Within an ML model of a learned potential, a-Ge₃₉Si₁₇Te₄₄ (at.%) is found to have a density of 4.8 g/cm³.
ZnSe(110)/BaTiF₆(112̄0) was studied in ML-r2SCAN+rVV10 with HSE06 band edges, where its VBO (ZnSe relative to BaTiF₆) equals 5.1 eV.
The (210) surface of monoclinic thallium chromium vanadium oxide (TlCrV₂O₇) (P2/c) (from the bulk band edges) was studied in ML-hybrid DFT (HSE06), where its ionization potential (IP) equals 7.4 eV.
Within ML-r2SCAN+rVV10, hexagonal cesium molybdenum nitride (Cs₆MoN₄) (P6₃mc) is found to have a formation energy from the elements of -0.3 eV atom⁻¹.
Ru(101̄0) on a LiBr(100) substrate was studied in ML-r2SCAN+rVV10 with HSE06 band edges (remark: this method failed a lab check), where its n-type barrier height equals 2.8 eV.
Within ML-r2SCAN with HSE06 band edges, AlGaSb₂(001) covered by VCoSi (remark: this method failed a lab check) is found to have an n-type barrier height of 0.6 eV.
Within ML-r2SCAN+rVV10, a-Sb₅Te₁₂Se₈₃ (at.%) (remark: a learned potential made the glass) is found to have an elastic modulus (E) of 14 GPa.
Within ML-r2SCAN, quasi-harmonic to first order, FeAsO4 (Cmcm) is found to have an average linear CTE at room temperature (r2SCAN) of 9 ppm/K.
Within ML-hybrid DFT (HSE06), rhombohedral gadolinium lutetium oxide (Gd₃LuO₇) (R3̄) is found to have a high-frequency dielectric constant of 4.0.
Within ML-DFT (r2SCAN), rhombohedral Na₂Zn₃ intermetallic (R3̄m) is found to have a plasma energy ħω_p (r2SCAN) of 5.7 eV.
Within ML-r2SCAN+rVV10, the (001) surface of YVO4 (I41/amd) is found to have a surface energy of 1.0 J m-2.
Within ML-DFT (r2SCAN), a dilute solid solution of vanadium in cubic iridium (Fm3̄m) is found to have an E_sol relative to the pure solute element of -2.0 eV.